formula & symmetry & functional & imaginary part of the interband dielectric function at 5 eV \\
\hline
Au$_{7}$La$_{5}$Pt$_{7}$Sc$_{3}$ & No. 147 & ML-DFT-r2SCAN & 8.26 \\
Ag$_{4}$AuSi$_{3}$Sr$_{2}$ & No. 115 & ML-DFT-r2SCAN & 5.51 \\